Estimated by a model fitted to DFT

## diamond cubic Si (Fd-3m), interstitial Na next to interstitial O
ML-estimated HSE results
pair binding energy (isolated defects minus complex) for neutral pair from neutral constituents: 0.35 eV

## hexagonal La2O3 (P-3m1), Ge on La's site next to Li on La's site
surrogate HSE results
remark: shallow levels aren't counted
(3-/5-) transition level below the conduction band: 0.57 eV

## Al2O3 (R-3c), Pd migration by the interstitial mechanism, corundum, charge +1
surrogate r²SCAN results
migration barrier: 1.99 eV

## wurtzite ZnO, Fe–Ni defect pair (Feᵢ–Niᵢ)
surrogate HSE results
pair binding energy (isolated defects minus complex) for (Feᵢ–Niᵢ) (q = 0) formed from Feᵢ (q = 0) + Niᵢ (q = 0): 0.3 eV

## C (Fd-3m), Be on C's site next to interstitial Li
ML-predicted HSE results
pair binding energy (isolated defects minus complex) for (Be_C–Liᵢ) (q = -1) formed from Be_C (q = -2) + Liᵢ (q = +1): 3.87 eV

## m-ZrO₂, B–Sr defect pair (B_Zr–Sr_Zr)
surrogate HSE results
remark: shallow levels aren't counted
(0/-) acceptor level above the valence band: 0.92 eV

## zinc-blende ZnS (F-43m), O on S's site next to Si on S's site
estimated HSE results
remark: shallow levels aren't counted
(0/-) acceptor level above the valence band: 1.7 eV

## β-Ga₂O₃ (C2/m), Cl–W defect pair (Cl_O–W_Ga)
estimated HSE results
pair binding energy (isolated defects minus complex) for (Cl_O–W_Ga) (q = +4) formed from Cl_O (q = +1) + W_Ga (q = +3): -1.38 eV